crystal, theory, remark, Young's modulus [GPa]
amorphous Se57Te38As5, ML-r2SCAN+rVV10, a learned potential made the glass, 15.9
amorphous Zr97Cr3 oxide, ML-r2SCAN+rVV10, a learned potential made the glass, 139
"amorphous SiO2-HfO2-ZrO2 (45 mol% HfO2 and 6 mol% ZrO2, balance SiO2)", ML-r2SCAN+rVV10, a learned potential made the glass, 91
amorphous Si0.52B0.07N0.23H0.18 (mass density 2.413 g cm⁻³), ML-r2SCAN+rVV10, a learned potential made the glass, 127
amorphous Ta2O5-ZnO-B2O3 (molar ratio 48.4:41.3:10.3), ML-r2SCAN+rVV10, a learned potential made the glass, 88
amorphous SnO2-Ga2O3-Al2O3 (molar ratio 66.7:26:7.3), ML-r2SCAN+rVV10, a learned potential made the glass, 133
amorphous La0.54Zr0.46O1.46N0.18, ML-r2SCAN+rVV10, a learned potential made the glass, 98
amorphous Si34B23Zr23Al20 oxynitride with 44% N, ML-r2SCAN+rVV10, a learned potential made the glass, 130
amorphous Te46As33Si12Fe9, ML-r2SCAN+rVV10, a learned potential made the glass, 22.5
amorphous Si57As30Hf13, ML-r2SCAN+rVV10, a learned potential made the glass, 84
amorphous Si42Ni29Ti29 oxynitride with 30% N, ML-r2SCAN+rVV10, a learned potential made the glass, 119
amorphous Si0.52Lu0.48O0.88N0.59, ML-r2SCAN+rVV10, a learned potential made the glass, 128
amorphous SiO2/ZrO2-doped MgO (12 mol% SiO2 and 9 mol% ZrO2), ML-r2SCAN+rVV10, a learned potential made the glass, 124
amorphous Sb51S37As12, ML-r2SCAN+rVV10, a learned potential made the glass, 25.1
amorphous Ga39Te37Se24, ML-r2SCAN+rVV10, a learned potential made the glass, 31.1
amorphous C0.59H0.41 (mass density 1.951 g cm⁻³), ML-r2SCAN+rVV10, a learned potential made the glass, 158
amorphous Ta2O5-HfO2 (molar ratio 60:40), ML-r2SCAN+rVV10, a learned potential made the glass, 102
amorphous Bi43Sc35Ga22 oxide, ML-r2SCAN+rVV10, a learned potential made the glass, 74
amorphous Mo82Y10Si8, ML-DFT (r2SCAN), a learned potential made the glass; the modulus is about 15% above a fully relaxed glass's, 138
amorphous SiO2-Y2O3-Na2O-CaO (molar ratio 80.4:6.7:5:7.8), ML-r2SCAN+rVV10, a learned potential made the glass, 67
amorphous Si0.32C0.47N0.13H0.08 (mass density 2.088 g cm⁻³), ML-r2SCAN+rVV10, a learned potential made the glass, 140
amorphous TeO2-SiO2-Nb2O5 (molar ratio 73:21.2:5.8), ML-r2SCAN+rVV10, a learned potential made the glass, 51.5
amorphous B2O3-doped Bi2O3 (7 mol% B2O3), ML-r2SCAN+rVV10, a learned potential made the glass, 40.5
amorphous Si0.61Zr0.21Ca0.09B0.09O0.86N0.67, ML-r2SCAN+rVV10, a learned potential made the glass, 120